Estimates for ideal, clean interfaces

[ML-estimated r2SCAN+rVV10] film of α-Al(110) on orthorhombic CuSe2(001): work of separation W_sep = 1.82 J/m²
[ML-estimated r2SCAN+rVV10] Fm-3m ThSe(100) on Fm-3m Ir2P(110): work of separation W_sep = 2.82 J/m²
[ML-estimated r2SCAN+rVV10] film of Pd(111) on IrSi(011) (remark: this method has passed no lab check, and failed one on pairs that react): work of separation W_sep = 3.68 J/m²
[ML-estimated r2SCAN+rVV10] film of Tl(0001) on TiAl-terminated Ti3AlN(001) (remark: this method has passed no lab check, and failed one on pairs that react): work of separation W_sep = 1.56 J/m²
[ML-estimated r2SCAN+rVV10] film of orthorhombic TiGe2(001) on tetragonal TaRu(110): work of separation W_sep = 3.92 J/m²
[ML-estimated r2SCAN+rVV10] film of hexagonal GaN(10-10) on tetragonal LaCuOSe(101): work of separation W_sep = 1.09 J/m²
[ML-estimated r2SCAN+rVV10] film of orthorhombic BaPd(010) on cubic V3Sb(100): work of separation W_sep = 1.49 J/m²
[ML-estimated r2SCAN+rVV10] Pm-3m YB6(110) on Pnnm FeAs2(101) (remark: this method failed a lab check: work of separation): work of separation W_sep = 2.17 J/m²
[ML-estimated r2SCAN+rVV10] Fm-3m YH2(111) on P-3m1 Er2O2Se(0001) (remark: this method failed a lab check: work of separation): work of separation W_sep = 2.04 J/m²
[ML-estimated r2SCAN+rVV10] film of monoclinic NbAs2(20-1) on orthorhombic SrGa2Te4(110) (remark: this method failed a lab check: work of separation): work of separation W_sep = 0.8 J/m²
[ML-estimated r2SCAN+rVV10] P63/mmc Nb2GaC(10-10) on I4/mcm Mo5Si3(110): work of separation W_sep = 2.87 J/m²
[ML-estimated r2SCAN+rVV10] film of sulvanite-type Cu3VSe4(110) on mullite-type Bi2Al4O9(010): work of separation W_sep = 0.85 J/m²
[ML-estimated r2SCAN+rVV10] P6422 TaSi2(10-10) on R-3m NaInSe2(11-20) (remark: this method failed a lab check: work of separation): work of separation W_sep = 1.61 J/m²
[ML-estimated r2SCAN+rVV10] film of cubic ErSb(100) on β-Mn-type Mo3Al2C(100): work of separation W_sep = 2.28 J/m²
[ML-estimated r2SCAN+rVV10] film of cubic BaO(100) on orthorhombic CaTiO3(100): work of separation W_sep = 0.67 J/m²
[ML-estimated r2SCAN+rVV10] film of SnSe(100) [Pnma] on cubic Ar(110): work of separation W_sep = 0.15 J/m²